Machine-learning estimates, not calculations

compound  functional  remark  work of separation [J/m²]
Im-3m W(110) on P6/mmm ZrB2(10-11)  surrogate r2SCAN+rVV10  -  4.8
cubic TaN (100)/CsH (100) interface  surrogate r2SCAN+rVV10  this method failed a lab check: work of separation  1.08
FeNi (001)/BaNbO3 (110) interface  surrogate r2SCAN+rVV10  -  2.03
Al (111) on a Mo-ended MoB2 (0001) substrate  surrogate r2SCAN+rVV10  this method has passed no lab check, and failed one on pairs that react  4.06
Cmcm SrSn(001) on Pm-3n V3Ge(110)  surrogate r2SCAN+rVV10  -  2.19
CuInSe2 (110)/RbTmS2 (10-14) interface  surrogate r2SCAN+rVV10  -  0.51
Pt (111)/Ar (110) interface  surrogate r2SCAN+rVV10  this method failed a lab check: work of separation  0.23
WSi2 (001)/FeF2 (001) interface  surrogate r2SCAN+rVV10  this method failed a lab check: work of separation  1.6